Estimates, from a fitted model

Columns: ML-estimated static dielectric constant; ML-estimated Debye θ [K]; ML-estimated thermal conductivity [W/(m K)]; ML-estimated formation enthalpy [eV atom⁻¹]
Ba2DyNbLu0.0139Ce0.0041O6.04: 40.6 432 2.73 -3.42
As2K3LiO7 (C222_1, No. 20): 7.2 316 1.25 -1.96
AgKNdO5P: 13.5 346 1.36 -2.59
Ca0.97Sr0.03O: 12.3 628 14.6 -3.29
Mg0.1Sr0.9Mo2O7: 9.1 296 1.99 -2.33
Ba2HoNbCe0.0171Nd0.0009O6.036: 39.7 437 2.92 -3.44
La4Ta2Ir2S15: 21.6 270 1.28 -1.53
RbPZnO4: 6.4 319 1.68 -2.47
GaLa3O6: 16.7 381 2.80 -3.42
F10ORb4Re2: 6.7 206 0.82 -2.64
P212121 AgHSeO3: 9.1 206 0.74 -0.77
CaY6S2O16: 12.2 475 2.21 -3.31
CoMnO10Sn2Tm2: 16.2 454 2.27 -2.52
AgOSeY (P4/nmm, No. 129): 20.8 271 1.74 -2.14
O28Si9Sr5TeZr3: 9.2 488 1.87 -3.30
BrC: 4.06 168 2.70 0.10